Machine-learning estimates for known or invented materials (not simulated directly)

ML-r2SCAN with HSE06's shift gives amorphous lanthanum zinc oxynitride (La0.77Zn0.23O1.095N0.193) (remark: a learned potential made the glass; this method failed a lab check) an estimated Tauc band gap of 3.12 eV.

ML-r2SCAN with HSE06's shift gives a-Ba0.7Y0.22Hf0.08O1.19 (remark: a learned potential made the glass; this method failed a lab check) an estimated Tauc band gap of 4.06 eV.

ML-r2SCAN with HSE06's shift predicts that amorphous As36Ta64 (remark: a learned potential made the glass; this method failed a lab check) has an estimated Tauc band gap of 2.71 eV.

ML-r2SCAN with HSE06's shift predicts that a-Al0.67Si0.25Mg0.08O1.59 (remark: a learned potential made the glass; this method failed a lab check) has an estimated Tauc band gap of 5.79 eV.

ML-r2SCAN with HSE06's shift predicts that amorphous Hf97La3 oxide (remark: a learned potential made the glass; this method failed a lab check) has an estimated Tauc band gap of 5.47 eV.

ML-r2SCAN with HSE06's shift gives a-Bi0.54Ta0.46O1.96 (remark: a learned potential made the glass; this method failed a lab check) an estimated Tauc band gap of 3.91 eV.

ML-r2SCAN with HSE06's shift predicts that amorphous Sn49Sc37Ga14 oxide (remark: a learned potential made the glass; this method failed a lab check) has an estimated Tauc band gap of 3.40 eV.

ML-r2SCAN with HSE06's shift predicts that amorphous Hf49Si27Al14La10 oxide (remark: a learned potential made the glass; this method failed a lab check) has an estimated Tauc band gap of 5.89 eV.

ML-r2SCAN with HSE06's shift gives a-Bi0.71B0.29Ox (remark: a learned potential made the glass; this method failed a lab check) an estimated Tauc band gap of 3.41 eV.

ML-r2SCAN with HSE06's shift gives a-Al0.66Ta0.18Si0.16O1.76 (remark: a learned potential made the glass; this method failed a lab check) an estimated Tauc band gap of 5.17 eV.

ML-r2SCAN with HSE06's shift gives a-Si0.57Ta0.43O2.21 (remark: a learned potential made the glass; this method failed a lab check) an estimated Tauc band gap of 5.16 eV.

ML-r2SCAN with HSE06's shift gives BaO–HfO2 glass (66 mol% BaO, 34 mol% HfO2) (remark: a learned potential made the glass; this method failed a lab check) an estimated Tauc band gap of 4.62 eV.

ML-r2SCAN with HSE06's shift gives amorphous Ti86W14 oxide (remark: a learned potential made the glass; this method failed a lab check) an estimated Tauc band gap of 3.95 eV.

ML-r2SCAN with HSE06's shift predicts that a-Ta0.42Al0.2Nb0.2Hf0.18O2.21 (remark: a learned potential made the glass; this method failed a lab check) has an estimated Tauc band gap of 4.50 eV.

ML-r2SCAN with HSE06's shift gives amorphous Si70Al16B8Cu6 oxynitride with 13% N (remark: a learned potential made the glass; this method failed a lab check) an estimated Tauc band gap of 5.40 eV.

ML-r2SCAN with HSE06's shift predicts that amorphous Ta41Ti33La26 oxide (remark: a learned potential made the glass; this method failed a lab check) has an estimated Tauc band gap of 4.43 eV.

ML-r2SCAN with HSE06's shift gives a-Si0.41Zr0.35B0.24O1.88 (remark: a learned potential made the glass; this method failed a lab check) an estimated Tauc band gap of 5.70 eV.

ML-r2SCAN with HSE06's shift gives a-Zr0.56P0.39Ge0.05 (remark: a learned potential made the glass; this method failed a lab check) an estimated Tauc band gap of 2.98 eV.

ML-r2SCAN with HSE06's shift predicts that a-Hf0.47Te0.46La0.07O1.96 (remark: a learned potential made the glass; this method failed a lab check) has an estimated Tauc band gap of 3.92 eV.

ML-r2SCAN with HSE06's shift gives amorphous Ge35Si6Se59 (remark: a learned potential made the glass; this method failed a lab check) an estimated Tauc band gap of 1.36 eV.

ML-r2SCAN with HSE06's shift gives amorphous zinc aluminum oxynitride (Zn0.89Al0.11O0.703N0.234) (remark: a learned potential made the glass; this method failed a lab check) an estimated Tauc band gap of 2.15 eV.

ML-r2SCAN with HSE06's shift predicts that amorphous zirconium hafnium oxynitride (Zr0.78Hf0.22O1.556N0.296) (remark: a learned potential made the glass; this method failed a lab check) has an estimated Tauc band gap of 3.79 eV.

ML-r2SCAN with HSE06's shift predicts that a-Al0.61Se0.22Si0.17 (remark: a learned potential made the glass; this method failed a lab check) has an estimated Tauc band gap of 1.74 eV.

ML-r2SCAN with HSE06's shift gives a-As0.36Sb0.27P0.2Ge0.17 (remark: a learned potential made the glass; this method failed a lab check) an estimated Tauc band gap of 0.41 eV.